Approximate values from a learned model (not simulated directly)

At the ML-r2SCAN level, tetragonal BaZr (P4/nmm, #129) shows an interband part of Im ε(ω) at a photon energy of 3 eV of 8.7.

At the ML-r2SCAN level, monoclinic Ca₂Cu₂O₇Rh₂Sr (C2/m, #12) shows a ⟨ħω_LO⟩ of 46.9 meV.